Estimates, from a fitted model

compound | ML-estimated electron effective mass [m₀]
NaVZnO4 is 4.9
Rb2Rh2B2O7 is 2.3
Cd1.45Sn0.45In1.1S0.04O3.96 is 0.20
Tl9Zn6In4As3S21 is 0.52
Rb2Na3Cd4Cl13 is 0.46
Fe0.95Au0.05I3 is 7.1
ZnAg3F5 is 0.51
SSb is 0.36